Crystal & Symmetry & Case & Method & Remark & Result \\
\hline
Zr12NbSi3(001) surface & #47 & - & ML-RPBE & - & ΔE_ads(OH) at the RPBE level -2.1 eV \\
bcc niobium metal & - & dilute Sb impurity & ML-r2SCAN & - & enthalpy of solution from the pure element -1.1 eV \\
Cu2HgThSe2S2 & #42 & Th monovacancy (V_{Th}), growth conditions most conducive to defect formation & ML-r²SCAN with HSE06 band edges & further charges may be stable & defect formation energy E^f for a mid-gap Fermi level 2.1 eV \\
MgZn2O3 & P21/c & - & ML-HSEsol & - & E_form -2.0 eV/atom \\
CaCN2 & I-4m2 & temperature: 300 & ML-r2SCAN & - & average lattice thermal conductivity κ_L at room temperature without isotope scattering (Boltzmann transport equation, r2SCAN) 12 W/(m·K) \\
Sr2ZnTaO6(12-1) surface & #11 & - & ML-r2SCAN & - & work function Φ 6.2 eV \\
tetragonal strontium orthotitanate (001)/cubic cobalt chromite (100) & - & - & ML-r²SCAN+rVV10 & this method failed a lab check & ideal work of separation (W_sep) 1.7 J m-2 \\
CaY4O9 & P2/c & - & ML-r2SCAN & without LO-TO splitting & highest-frequency Γ mode without LO–TO splitting 929 cm-1 \\
CdGa4P4Se(010) surface & #8 & - & ML-r2SCAN & - & IP 5.6 eV \\
CuP4O10·4H2O & P-1 & (010) surface, from the bulk band edges & ML-r²SCAN+U & - & IP 7.3 eV \\
Ta host with B solute at T = 450 K & - & - & ML-r2SCAN & - & ΔG_seg at grain boundaries -2.7 eV \\
magnesium tin nitride & #122 & - & ML-r2SCAN & without LO-TO splitting & highest-frequency Γ mode without LO–TO splitting 652 cm-1 \\
zirconium ditelluride–platinum ditelluride monolayer interface & - & - & ML-r²SCAN+rVV10 & - & ideal work of separation (unrelaxed) 0.3 J m-2 \\
Hf6ScFeF30 & P-1 & - & ML-r²SCAN+U and HSE06 & - & static ε_r 9 \\
gallium nitride–a-GaAlO3 interface & - & - & ML-r²SCAN with hybrid band edges & a learned potential made the glass; this method failed a lab check & conduction band offset (CBO, GaAlO3 relative to GaN) 1.3 eV \\
Ni3Ga–a-Al2O3 interface & - & - & ML-r2SCAN & a learned potential made the glass; this method failed a lab check & EWF 4.3 eV \\
LaIr5 & P6/mmm & Ir migration by the interstitial mechanism, path: the easiest & ML-r²SCAN on a learned potential's paths & - & migration barrier 1.3 eV \\
TiCd8Si7Sb16 & #82 & - & ML-HSEsol & - & predicted VBM–CBM gap 0.9 eV \\
CuAl2AsSe2 & #119 & neutral Se monovacancy (V_{Se}), Se-rich growth conditions & ML-r2SCAN & - & energy of formation 3.5 eV \\
LaTa16B4O15 & #164 & - & ML-r2SCAN & - & bulk elastic modulus 233 GPa \\
crystalline Cr3Ta–a-Al2O3 interface & - & - & ML-r2SCAN & a learned potential made the glass; this method failed a lab check & EWF 4.0 eV \\
Si0.59La0.37Y0.04Ox glass & - & - & ML-r2SCAN & a learned potential made the glass & ΔE_form -3.3 eV/atom \\
V2ZnSe2O4(100) surface & #4 & - & ML-r2SCAN & - & E_surf 0.2 J m-2 \\
MgFe8Co7Mo8O32 & #91 & - & ML-r²SCAN+U & - & bulk elastic modulus 178 GPa \\
C3H9IN6O & P-1 & C and N on each other's sites, charge: 0 & ML-r2SCAN & - & antisite pair formation energy (nearby sites) 0.8 eV \\
Fe3Cu–a-SiO2 interface & - & - & ML-r2SCAN & a learned potential made the glass; this method failed a lab check & EWF 4.1 eV \\
BeZn2Ni3S6 & #43 & - & ML-r²SCAN+rVV10 & - & E_form -0.7 eV/atom \\
rhombohedral molybdenum disulfide (0001)/orthorhombic barium metasilicate (001) heterojunction & - & - & ML-r²SCAN+rVV10 with HSE06 band edges & - & valence-band offset (MoS2 minus BaSiO3) 1.0 eV \\
Se0.6Sb0.18Ga0.15Te0.07 glass & - & - & ML-r²SCAN with HSE06's shift & a learned potential made the glass; this method failed a lab check & predicted Tauc optical gap 1.2 eV \\
Pd3Pt4Cu & #12 & - & ML-PBEsol & - & electron-phonon resistivity at 300 K 20 uOhm cm \\
K3OAt & #221 & Sr substituting for K (Sr_{K}) & ML-HSE06 & further charges may be stable & ε(+1/0) − E_v 2.0 eV \\
Hf3Co–a-HfSiO4 interface & - & - & ML-r2SCAN & a learned potential made the glass; this method failed a lab check & EWF 3.9 eV \\